W₃Mo₃B₈ (space group P-3, No. 147) by ML-DFT (r2SCAN) -> Pugh ratio (K/G) 1.6
Si₃Sn₄Ge₈Se₁₈ (space group P-1, No. 2) by ML-r²SCAN+rVV10 -> Pugh ratio (K/G) 1.6
V₆SiBi₂ (space group P-62m, No. 189) by ML-DFT (r2SCAN) -> Pugh ratio (K/G) 1.7
In₃S₂ (space group Fdd2, No. 43) by ML-r²SCAN+rVV10 -> Pugh ratio (K/G) 2.6
AlSr₂Ge₃ (space group Pnma, No. 62) by ML-DFT (r2SCAN) -> Pugh ratio (K/G) 1.4
Ca₂Zn₄Mg₃ (space group C2/m, No. 12) by ML-DFT (r2SCAN) -> Pugh ratio (K/G) 2.1
Nd₂Se (space group P-3m1, No. 164) by ML-r²SCAN+rVV10 -> Pugh ratio (K/G) 1.9
Sc₂CuSe₂O₂ (space group C2, No. 5) by ML-r²SCAN+rVV10 -> Pugh ratio (K/G) 2.7
PBr₅ (space group C2/m, No. 12) by ML-r²SCAN+rVV10 -> Pugh ratio (K/G) 2.6
PdTaRh6 (space group P4/mmm) by ML-DFT (r2SCAN) -> Pugh ratio (K/G) 2.0
RuBiS (space group Pc, No. 7) by ML-DFT (r2SCAN) -> Pugh ratio (K/G) 1.6
HfTa3Sn4 (space group Fmmm) by ML-DFT (r2SCAN) -> Pugh ratio (K/G) 1.8
AlIn₇O₁₂ (space group P-1, No. 2) by ML-DFT (r2SCAN) -> Pugh ratio (K/G) 2.5
In₂HfCo₉ (space group P4/mmm, No. 123) by ML-DFT (r2SCAN) -> Pugh ratio (K/G) 2.6
TaMo3 (space group Pmmn) by ML-DFT (r2SCAN) -> Pugh ratio (K/G) 2.3
La₂Th (space group Cmce, No. 64) by ML-DFT (r2SCAN) -> Pugh ratio (K/G) 1.6
Sn₃V₂SbP₆O₂₄ (space group R3, No. 146) by ML-r²SCAN+U -> Pugh ratio (K/G) 1.3
AuZn₂ZrHf (space group C2, No. 5) by ML-DFT (r2SCAN) -> Pugh ratio (K/G) 2.4
MnKO₄ (space group Pnma, No. 62) by ML-DFT (r2SCAN) -> Pugh ratio (K/G) 2.3
LiSiGeN₃ (space group R-3m, No. 166) by ML-DFT (r2SCAN) -> Pugh ratio (K/G) 1.4
Sr₆Sb₂N (space group P2₁/c, No. 14) by ML-DFT (r2SCAN) -> Pugh ratio (K/G) 1.5
RhAl2 (space group Fd-3m) by ML-DFT (r2SCAN) -> Pugh ratio (K/G) 2.2
IrCuCa₃O₆ (space group C2/c, No. 15) by ML-DFT (r2SCAN) -> Pugh ratio (K/G) 2.4
KBaInTe2 (space group R3m) by ML-r²SCAN+rVV10 -> Pugh ratio (K/G) 2.1